Fm-3m Na2Se(111) on Fm-3m RbCl(100) / ML-r2SCAN+rVV10 (remark: this method failed a lab check) / work of interfacial separation: 0.3 J m-2
melt-quenched amorphous Sn$_{0.67}$Al$_{0.21}$Si$_{0.12}$O$_{1.895}$ / ML-r2SCAN+rVV10 (remark: a learned potential made the glass) / E$_{form}$: -2.1 eV per atom
Pt$_5$GaSb [P4/mmm] / ML-r²SCAN / ΔE$_f$: -0.4 eV per atom
melt-quenched amorphous silicon scandium aluminum oxynitride (Sc/(Si+Sc+Al) = 0.37, Al/(Si+Sc+Al) = 0.16, N/(N+O) = 0.21) / an ML model of a learned potential / density (d): 3.1 g/cm³